# Machine-learning estimates (not first-principles results)

With ML-r2SCAN+D3, we obtain for amorphous Si24As9Te67 (remark: a learned potential made the glass) a predicted band gap E_g excluding band-tail states of 1.23 eV. With ML-r2SCAN, we obtain for Y–Si–O glass (24.7 at.% Y, 12.7 at.% Si and 62.5 at.% O) (remark: a learned potential made the glass) a predicted electronic gap counting tail states of 4.46 eV. With ML-HSE06, we obtain for amorphous Sr48Si45Ti7 oxide (remark: a learned potential made the glass) a predicted electronic gap counting tail states of 4.93 eV. With ML-r2SCAN+D3, we obtain for amorphous Ga16Se84 (remark: a learned potential made the glass) a predicted band gap E_g excluding band-tail states of 1.31 eV. With ML-HSE06, we obtain for La–Al–Si–O glass (26.7 at.% La, 9 at.% Al, 3.5 at.% Si and 60.7 at.% O) (remark: a learned potential made the glass) a predicted electronic gap counting tail states of 5.10 eV. Calculations on Si–Sr–Al–O–N glass (23.5 at.% Si, 10.1 at.% Sr, 8.4 at.% Al, 34.8 at.% O and 23.2 at.% N) with ML-HSE06 (remark: a learned potential made the glass) yield a predicted electronic gap counting tail states of 4.15 eV. Calculations on amorphous Sr59Sb28Ta13 oxide with ML-r2SCAN (remark: a learned potential made the glass) yield a predicted electronic gap counting tail states of 3.45 eV. Calculations on amorphous Si57In43 oxide with ML-r2SCAN (remark: a learned potential made the glass) yield a predicted electronic gap counting tail states of 3.39 eV. Calculations on Ge–Sr–Ti–O glass (26.6 at.% Ge, 6.4 at.% Sr, 2.5 at.% Ti and 64.5 at.% O) with ML-r2SCAN (remark: a learned potential made the glass) yield a predicted electronic gap counting tail states of 3.50 eV. With ML-HSE06, we obtain for GaAsSbS glass (atomic ratio Ga:As:Sb:S = 7:27:30:36) (remark: a learned potential made the glass) a predicted band gap E_g excluding band-tail states of 1.69 eV. Calculations on GeSiSbSe glass (atomic ratio Ge:Si:Sb:Se = 22:17:20:41) with ML-r2SCAN+D3 (remark: a learned potential made the glass) yield a predicted band gap E_g excluding band-tail states of 1.35 eV. Calculations on amorphous Si43La29Mg28 oxide with ML-r2SCAN (remark: a learned potential made the glass) yield a predicted electronic gap counting tail states of 4.42 eV. With ML-r2SCAN+D3, we obtain for InGeTeSe glass (atomic ratio In:Ge:Te:Se = 14:22:28:36) (remark: a learned potential made the glass) a predicted band gap E_g excluding band-tail states of 1.27 eV. With ML-r2SCAN+D3, we obtain for SiAsTeSeS glass (atomic ratio Si:As:Te:Se:S = 23:4:25:30:18) (remark: a learned potential made the glass) a predicted band gap E_g excluding band-tail states of 1.72 eV. With ML-HSE06, we obtain for GeSiSe glass (atomic ratio Ge:Si:Se = 10:21:69) (remark: a learned potential made the glass) a predicted band gap E_g excluding band-tail states of 2.64 eV. With ML-r2SCAN, we obtain for Si–Mg–O–N glass (28.8 at.% Si, 12.3 at.% Mg, 37.1 at.% O and 21.8 at.% N) (remark: a learned potential made the glass) a predicted electronic gap counting tail states of 3.37 eV. Calculations on GaSiTeS glass (atomic ratio Ga:Si:Te:S = 10:3:49:38) with ML-r2SCAN+D3 (remark: a learned potential made the glass) yield a predicted band gap E_g excluding band-tail states of 1.06 eV. With ML-HSE06, we obtain for GeAsS glass (atomic ratio Ge:As:S = 19:23:58) (remark: a learned potential made the glass) a predicted band gap E_g excluding band-tail states of 2.84 eV. With ML-HSE06, we obtain for Si–Y–Al–O–N glass (24.4 at.% Si, 12.8 at.% Y, 1.6 at.% Al, 42.8 at.% O and 18.4 at.% N) (remark: a learned potential made the glass) a predicted electronic gap counting tail states of 4.56 eV. Calculations on amorphous Si64La15Al11Sc10 oxynitride with 31% N with ML-r2SCAN (remark: a learned potential made the glass) yield a predicted electronic gap counting tail states of 3.27 eV. Calculations on GaGeSbSe glass (atomic ratio Ga:Ge:Sb:Se = 7:10:5:78) with ML-r2SCAN+D3 (remark: a learned potential made the glass) yield a predicted band gap E_g excluding band-tail states of 1.48 eV. Calculations on amorphous Ti40Y32Si28 oxynitride with 29% N with ML-HSE06 (remark: a learned potential made the glass) yield a predicted electronic gap counting tail states of 3.36 eV. With ML-r2SCAN, we obtain for amorphous Y61Sc22Sb17 oxide (remark: a learned potential made the glass) a predicted electronic gap counting tail states of 3.68 eV. With ML-HSE06, we obtain for Si–Ti–O–N glass (27.5 at.% Si, 7.3 at.% Ti, 56.8 at.% O and 8.5 at.% N) (remark: a learned potential made the glass) a predicted electronic gap counting tail states of 3.53 eV.